Calculated results with some random noise added

Q: What does approximate HSE06 give for a vacancy–Zr defect pair (V_O–Zr_Sc) in cubic Sc₂O₃?
A: The E_bind for (Zr_Sc–V_O)•• from Zr_Sc• + V_O• (positive means attraction) is -0.79 eV.

Task: estimate the approximate HSE06 result for Ti on Zr's site next to a vacancy of Zr in monoclinic ZrO2 (P21/c) (remark: some electrons of Ti_Zr–v_Zr(-5) may be the host's own; Ti_Zr–v_Zr(-5) may not be converged; Ti_Zr–v_Zr can rearrange into a lower defect).
Answer: charge-state transition level (5−/4−) under the CBM 0.55 eV

Q: What does approximate HSE06 give for a vacancy–C defect pair (V_N–C_B) in h-BN (#194) (remark: C_B–v_N can rearrange into a lower defect)?
A: The E_bind for neutral defects (positive means attraction) is 2.16 eV.

Q: What does approximate HSE06 give for a H–C defect pair (Hᵢ–C_O) in β-Ga₂O₃ (#12)?
A: The E_bind for (C_O–Hᵢ)′ from C_O′′ + Hᵢ• (positive means attraction) is 2.61 eV.

Q: What does approximate HSE06 give for a B atom occupying a C lattice site in 4H-SiC?
A: The charge-state transition level (0/1+) referenced to the VBM is -0.58 eV.

Q: What does approximate HSE06 give for a Li–Ge defect pair (Liᵢ–Ge_Si) in diamond cubic Si (#227)?
A: The E_bind for (Ge_Si–Liᵢ)• from Ge_Si× + Liᵢ• (positive means attraction) is 0.17 eV.

Q: What does approximate HSE06 give for a H–vacancy defect pair (Hᵢ–V_Zr) in HfZrO₄ (#7) (ordered alloy phase) (remark: the host may rearrange around v_Zr–H_i(0); the host may rearrange around v_Zr(-1); v_Zr can rearrange into a lower defect)?
A: The E_bind for (V_Zr–Hᵢ)× from V_Zr′ + Hᵢ• (positive means attraction) is 1.55 eV.

Q: What does approximate HSE06 give for a Ge–C defect pair (Ge_Si–C_N) in β-Si₃N₄ (remark: some electrons of C_N–Ge_Si(-3) may be the host's own)?
A: The charge-state transition level (3−/1−) referenced to the VBM is 5.2 eV.